None of the values below was calculated or measured; each is a machine-learned estimate of what the named method would yield. Some random noise has been added.

As for the zinc-zinc pair (Zn<sub>i</sub>–Zn<sub>i</sub>) in Si-I, the binding energy (positive if they attract) (between neutral defects) with ML-predicted HSE06 comes out at 1.0 eV.
Next is the (H$_{\mathrm{Ge}}$–Cr$_{\mathrm{i}}$) defect complex in zincblende SiGe (ordered alloy structure), where ML-predicted HSE06 puts the binding energy E$_{b}$ (isolated defects minus complex) for neutral pair from neutral constituents at about 2.5 eV.
Using ML-predicted HSE06, we find that the attachment energy (one extra neutral interstitial joining a neutral cluster, positive if bound) for an interstitial O atom held at the B3V cluster in germanium is about 2.6 eV.
With the ML-predicted HSE06 functional, the pair binding energy (positive = bound) for neutral pair from neutral constituents for the (Ag_Si + In_Ge) complex in zinc-blende SiGe (ordered alloy phase) works out to about 0.78 eV.
System: the defect in Ge (germanium) made by adding the Cr_i defect to a vacancy whose nearest neighbours include four Al; functional: ML-predicted HSE06; incremental binding energy (separate cluster and interstitial minus the combined complex, all neutral): 2.8 eV.
For the binding energy (positive if they attract) (between neutral defects) of Ba on Si's site next to interstitial Sc in zinc-blende SiGe (F-43m, an ordered alloy), ML-predicted HSE06 yields 2.7 eV.
Checked the ML-predicted HSE06 pair binding energy (neutral defects, isolated defects minus complex) for the Hf-Na pair (HfGe–NaGe) in diamond-cubic Ge (Fd-3m) and got 2.0 eV.
Q: What is the ML-predicted HSE06 binding energy of the complex (neutral defects, isolated defects minus complex) for Ag on Si's site next to interstitial C in zinc-blende SiGe (F-43m, an ordered alloy)? A: 0.86 eV.
Within the ML-predicted HSE06 approximation, the complex binding energy for neutral defects (positive means attraction) for Hf on Si's site next to interstitial Mo in diamond cubic Si (Fd-3m) takes the value 1.75 eV.
Checked the ML-predicted HSE06 binding energy (positive if they attract) (between neutral defects) for the complex formed by interstitial palladium and substitutional magnesium in diamond-cubic Ge and got 1.6 eV.
Question: For Fe on Si's site next to Mg on Si's site in diamond cubic Si (Fd-3m), what is the association energy (energy cost of separating the pair) for neutral pair from neutral constituents in ML-predicted HSE06? Answer: 1.3 eV.
For the interstitial-to-cluster binding energy of F at an interstitial site attached to the vacancy-centred C3V cluster in Ge (remark: all defects neutral), ML-predicted HSE06 yields about 2.6 eV.
[ML-predicted HSE06] The binding energy (positive if they attract) (between neutral defects) for a defect pair of Te at a substitutional site and F at an interstitial site (Te_Ge–F_i) in α-Ge is 1.5 eV.
Based on ML-predicted HSE06, the binding energy Eb (neutral pair from neutral constituents, positive means attraction) for Au on Si's site next to Na on Ge's site in zinc-blende SiGe (F-43m, an ordered alloy) is estimated at about 1.4 eV.
The table lists the ML-predicted HSE06 association energy for neutral defects (positive = bound) for Ru at the Si position next to the vanadium interstitial in zinc-blende SiGe (alloy in an ordered configuration) as 1.9 eV.
Q: What is the ML-predicted HSE06 trapping energy (energy released when the neutral cluster binds one more neutral interstitial) for the defect in diamond-cubic germanium made by adding interstitial Zn to the vacancy-dopant cluster ZnV? A: 4.42 eV.
As for the Ni(i)–Br(Si) pair in diamond cubic silicon, the complex binding energy for neutral defects (> 0 is attractive) with ML-predicted HSE06 comes out at 1.3 eV.
